Values estimated by a neural network for real and hypothetical materials

| Crystal | Space group | Functional | Incompressibility [GPa] |
|---|---|---|---|
| Y2Si2Te3 | C2/c | ML-r2SCAN+rVV10 | 42 |